Estimated by a model fitted to DFT

| compound | theory | remark | work of separation [J m-2] |
|---|---|---|---|
| V2C (110) (Pbcn)/Sr2SnS4 (100) (Ama2) stack | ML-predicted r2SCAN+rVV10 | this method failed a lab check: work of separation | 2.49 |